Rough figures, taken from calculations and perturbed at random

With approximate HSE06, we obtain for In on Hf's site in monoclinic HfO2 (P21/c) (remark: the host may rearrange around In_Hf(+1)) a charge-state transition level (+1/0) referenced to the VBM of 1.03 eV.